Surrogate-model predictions

At the ML-r2SCAN level, the +3 state of Cr_i in LaAlO3 [R-3c] (rhombohedral) shows a migration barrier of 1.96 eV.